Estimated by a model fitted to DFT

ML-r2SCAN+rVV10 run on Cmcm HfSi2(010) on Pm-3n Nb3Ge(100) finished: work of separation = 4.3 J/m²
ML-r2SCAN+rVV10 run on Fm3̄m ErSb(100) on an I4/mmm Ca₄Bi₂O(001) substrate (remark: this method failed a lab check: work of separation) finished: work of separation = 0.6 J/m²
ML-r2SCAN+rVV10 run on R3̄ CaPdF₆(011̄2) on a Pnma YCrO₃(001) substrate finished: work of separation = 1.5 J/m²
ML-r2SCAN+rVV10 run on Pm3̄m ThTe(110) on a P6₃/mmc Lu(101̄0) substrate finished: work of separation = 1.9 J/m²
ML-r2SCAN+rVV10 run on Fm3̄m ZrN(100) on a R3̄ MgPSe₃(0001) substrate (remark: this method failed a lab check: work of separation) finished: work of separation = 1.1 J/m²
ML-r2SCAN+rVV10 run on P4/mmm MnPt(110) on a Fm3̄m Pt(111) substrate finished: work of separation = 4.3 J/m²
ML-r2SCAN+rVV10 run on Fm3̄m Au(111) on a Fd3̄m LuRh₂(111) substrate finished: work of separation = 3.3 J/m²
ML-r2SCAN+rVV10 run on I4/mcm Ni2B(101) on Fd-3m Ge(111) (remark: this method failed a lab check: work of separation) finished: work of separation = 2.7 J/m²
ML-r2SCAN+rVV10 run on Pmmn Cu₃Al(100) on a Pm3̄m YMg(100) substrate finished: work of separation = 2.5 J/m²
ML-r2SCAN+rVV10 run on C2/m HgCdO₂(111̄) on a R3̄m YOF(0001) substrate finished: work of separation = 0.5 J/m²
ML-r2SCAN+rVV10 run on Pm-3m TmTl(110) on P-3m1 SnS2(0001) (remark: this method failed a lab check: work of separation) finished: work of separation = 1.9 J/m²
ML-r2SCAN+rVV10 run on Pm3̄m NbO(100) on an Im3̄m Ta(100) substrate finished: work of separation = 4 J/m²